Surrogate-model predictions

According to estimated r2SCAN meta-GGA, interstitial vanadium diffusion in rhombohedral lanthanum aluminium oxide (singly positive) has a migration barrier of 1.66 eV.